Machine-learning estimates, not calculations

ML-predicted HSE06 predicts that carbon-site gold complexed with silicon-site nitrogen (AuC–NSi) in β-carborundum has a binding energy (positive if they attract) (Au_C(-2) + N_Si(0) → Au_C–N_Si(-2)) of 3.45 eV.
ML-HSE06 predicts that a substitutional vanadium impurity complexed with a carbon self-interstitial in diamond (carbon) has a binding energy (positive if they attract) (vanadium_C(-1) + C_i(-1) → vanadium_C–C_i(-2)) of 3.35 eV.
ML-predicted HSE06 predicts that oxygen-site fluorine complexed with the beryllium interstitial (F(O)–Beᵢ) in ferroelectric orthorhombic hafnium(IV) oxide has a binding energy (positive if they attract) (between neutral defects) of 0.47 eV.
estimated HSE06 gives gallium-site calcium complexed with a gallium self-interstitial (Ca(Ga)–Gaᵢ) in 3C-gallium monophosphide a binding energy (positive if they attract) (between neutral defects) of 2.89 eV.
ML-predicted HSE06 gives zinc-site yttrium complexed with a vacant oxygen site (YZn–VO) in indium gallium zinc oxide (InGaZnO₄) (P2/m) (an ordered alloy) a binding energy (positive if they attract) (Y_Zn(+1) + v_O(0) → Y_Zn–v_O(+1)) of -0.01 eV.
ML-HSE06 gives silicon-site lithium complexed with silicon-site zinc (LiSi–ZnSi) in α-quartz silicon(IV) oxide a binding energy (positive if they attract) (Li_Si(-3) + Zn_Si(-2) → Li_Si–Zn_Si(-5)) of -3.04 eV.
surrogate HSE06 gives indium-site boron complexed with indium-site boron (BIn–BIn) in zincblende indium monophosphide a binding energy (positive if they attract) (Fermi level at the conduction band's bottom) of -0.24 eV.
estimated HSE06 predicts that boron-site lanthanum complexed with boron-site niobium (LaB–NbB) in boron nitride (BN) (F-43m) has a binding energy (positive if they attract) (La_B(0) + Nb_B(+1) → La_B–Nb_B(+1)) of 0.75 eV.
ML-estimated HSE06 predicts that gallium-site niobium complexed with the sodium interstitial (Nb(Ga)–Naᵢ) in monoclinic gallium sesquioxide has a binding energy (positive if they attract) (Nb_Ga(0) + Na_i(+1) → Nb_Ga–Na_i(+1)) of 0.09 eV.
surrogate HSE06 gives molybdenum-site aluminum complexed with molybdenum-site titanium (AlMo–TiMo) in molybdenite (moly disulfide) (P6₃/mmc) a binding energy (positive if they attract) (Fermi level at the valence band's top) of 0.2 eV.
estimated HSE06 predicts that oxygen-site selenium complexed with oxygen-site selenium (SeO–SeO) in rhombohedral lanthanum aluminium oxide has a binding energy (positive if they attract) (Se_O(0) + Se_O(0) → Se_O–Se_O(0)) of 0.27 eV.
estimated HSE06 predicts that silicon-site gallium complexed with germanium-site tantalum (GaSi–TaGe) in zincblende SiGe (F-43m) (an ordered alloy) has a binding energy (positive if they attract) (between neutral defects) of 1.64 eV.
ML-HSE06 gives magnesium-site indium complexed with a vacant magnesium site (InMg–VMg) in rocksalt magnesium monoxide a binding energy (positive if they attract) (In_Mg(+1) + v_Mg(-1) → In_Mg–v_Mg(0)) of 0.59 eV.
ML-estimated HSE06 predicts that nitrogen-site selenium complexed with the beryllium interstitial (Se(N)–Beᵢ) in wurtzite gallium mononitride (P6₃mc) has a binding energy (positive if they attract) (Se_N(+1) + Be_i(+2) + 2 e⁻ → Se_N–Be_i(+1)) of -0.3 eV.
estimated HSE06 predicts that gallium-site tantalum complexed with gallium-site yttrium (TaGa–YGa) in ZB gallium monoarsenide has a binding energy (positive if they attract) (Ta_Ga(+2) + Y_Ga(0) → Ta_Ga–Y_Ga(+2)) of 0.07 eV.
estimated HSE06 predicts that oxygen-site sulfur complexed with a vacant oxygen site (SO–VO) in α-aluminum(III) oxide has a binding energy (positive if they attract) (S_O(0) + v_O(+2) → S_O–v_O(+2)) of 1.06 eV.
ML-HSE06 gives the chlorine interstitial complexed with the lithium interstitial (Clᵢ–Liᵢ) in rutile (titanium(IV) oxide) a binding energy (positive if they attract) (Cl_i(0) + Li_i(+1) → Cl_i–Li_i(+1)) of 0.14 eV.
surrogate HSE06 predicts that zirconium-site cadmium complexed with an oxygen-on-zirconium antisite defect (CdZr–OZr) in monoclinic zirconium(IV) oxide (P2₁/c) has a binding energy (positive if they attract) (Cd_Zr(-2) + O_Zr(-2) → Cd_Zr–O_Zr(-4)) of -0.06 eV.
ML-estimated HSE06 predicts that interstitial Cl next to interstitial F in diamond cubic Si (Fd-3m) has a binding energy (positive if they attract) (Cl_i(+1) + F_i(-1) → Cl_i–F_i(0)) of 1.34 eV.
surrogate HSE06 gives cadmium-site manganese complexed with tellurium-site selenium (MnCd–SeTe) in zincblende cadmium(II) telluride (F-43m) a binding energy (positive if they attract) (Mn_Cd(0) + Se_Te(0) → Mn_Cd–Se_Te(0)) of 0.16 eV.
ML-estimated HSE06 gives calcium-site gallium complexed with the copper interstitial (Ga(Ca)–Cuᵢ) in fluorite calcium difluoride a binding energy (positive if they attract) (Ga_Ca(-1) + Cu_i(-1) → Ga_Ca–Cu_i(-2)) of 0.96 eV.
ML-HSE06 predicts that scandium-site calcium complexed with scandium-site potassium (CaSc–KSc) in bixbyite scandium sesquioxide has a binding energy (positive if they attract) (Ca_Sc(0) + K_Sc(+1) → Ca_Sc–K_Sc(+1)) of 0.82 eV.
estimated HSE06 predicts that oxygen-site carbon complexed with the nickel interstitial (C(O)–Niᵢ) in A-type lanthanum sesquioxide has a binding energy (positive if they attract) (between neutral defects) of 1.3 eV.
surrogate HSE06 predicts that indium-site sodium complexed with a vacant gallium site (NaIn–VGa) in CuAu-I ordered InGaAs₂ (P-4m2) (an ordered alloy) has a binding energy (positive if they attract) (Na_In(-1) + v_Ga(-1) → Na_In–v_Ga(-2)) of 0.5 eV.